According to ML-r²SCAN+rVV10, Ca3H28C30N4O14 (R-3) has a hole effective mass of 15.7 m₀. According to ML-r²SCAN+U, LiCrV(P2O7)2 (P1) has a hole effective mass of 8.7 m₀. According to ML-DFT-r2SCAN, AgAlSiO₄ (Imma) has a hole effective mass of 2.83 m₀. According to ML-r²SCAN+U, Ca₆MnAl(BO₃)₆ (P1̄) has a hole effective mass of 16.8 m₀. At the ML-DFT-r2SCAN level, InTa₂F₁₁ (Ibam) shows a hole effective mass of 3.8 m₀. According to ML-r²SCAN+rVV10, LiSi₃O₃N₃H₃Cl (P1̄) has a hole effective mass of 5.5 m₀. At the ML-r²SCAN+rVV10 level, CsKSnSe₂S (P1̄) shows a hole effective mass of 3.14 m₀. According to ML-r²SCAN+rVV10, TlK3Br4 (P4/m) has a hole effective mass of 1.31 m₀. According to ML-DFT-r2SCAN, NaBi(SO4)2 (P21/m) has a hole effective mass of 3.7 m₀. According to ML-r²SCAN+rVV10, Mg₂Zn₄BiCl₁₅ (Pnn2) has a hole effective mass of 5.5 m₀. At the ML-r²SCAN+rVV10 level, Ba₅Sb₃O (I4/mcm) shows a hole effective mass of 0.98 m₀. According to ML-r²SCAN+rVV10, Ac₃LaCl₃O₄F (P1) has a hole effective mass of 3.4 m₀. According to ML-HSE06 with spin-orbit coupling where it matters, averaged at 300 K, over all directions, ordered CdSe₀.₅S₀.₅ (I4₁22) has a direction-averaged hole mass from HSE06 of 0.70 m₀. At the ML-r²SCAN+U+rVV10 level, KCaCrH₃Cl₃ (P2₁/m) shows a hole effective mass of 8.7 m₀. According to ML-DFT-r2SCAN, SrCaF4 (P4/mmm) has a hole effective mass of 3.4 m₀. According to ML-DFT-r2SCAN, Rb₃Sr₂CdF₉ (P3̄m1) has a hole effective mass of 5.1 m₀. According to ML-r²SCAN+rVV10, C14H20AuNS (P-1) has a hole effective mass of 6.2 m₀. According to ML-DFT-r2SCAN, Na₄(VS₄)(SH) (Pnma) has a hole effective mass of 3.4 m₀. According to ML-r²SCAN+rVV10, Rb2TlBiBr6 (P21/c) has a hole effective mass of 0.39 m₀. At the ML-r²SCAN+U level, Ba₂NiTiO₆ (Fm3̄m) shows a hole effective mass of 2.33 m₀. According to ML-DFT-r2SCAN, Ca₅Lu₆O₁₂ (P2/c) has a hole effective mass of 0.78 m₀. At the ML-DFT-r2SCAN level, RbCd₂P₅O₁₅ (Pc) shows a hole effective mass of 13.1 m₀. According to ML-r²SCAN+rVV10, Ba3SrTe4Se3S9 (P21/c) has a hole effective mass of 0.92 m₀. According to ML-DFT-r2SCAN, Fr₃IrF₆ (C2/m) has a hole effective mass of 40 m₀.